Surrogate-model predictions

We ran ML-estimated r2SCAN+rVV10 on the tetragonal NbIr(100)/orthorhombic LaGaO3(100) interface (remark: this method failed a lab check: work of separation) and found that its work of separation is 3.1 J/m².

When the hexagonal ZrTe(10-10)/cubic LaSn3(110) interface is calculated with ML-estimated r2SCAN+rVV10, the work of separation is 0.8 J/m².

When the hexagonal RhTe(10-10)/cubic Cu3Au(100) interface is calculated with ML-estimated r2SCAN+rVV10, the work of separation is 1.8 J/m².

We ran ML-estimated r2SCAN+rVV10 on the Cr(110)/BaO-terminated BaTiO3(001) interface (remark: this method failed a lab check: a work of adhesion's change between two substrates) and found that its work of separation is 0.9 J/m².

We ran ML-estimated r2SCAN+rVV10 on Cmcm Hf3AlN(001) on F-43m GaN(111)B (remark: this method failed a lab check: work of separation) and found that its work of separation is 4 J/m².

When the orthorhombic LiC(101)/tetragonal Si3Ge(110) [diamond structure (100)] interface is calculated with ML-estimated r2SCAN+rVV10, the work of separation is 0.5 J/m².

We ran ML-estimated r2SCAN+rVV10 on the rhombohedral Ge4As2Te7(0001)/hexagonal CdSe(10-10) interface and found that its work of separation is 0.4 J/m².

We ran ML-estimated r2SCAN+rVV10 on the monoclinic TaSb2(001)/monoclinic Te2O5(001) interface (remark: this method failed a lab check: work of separation) and found that its work of separation is 2.6 J/m².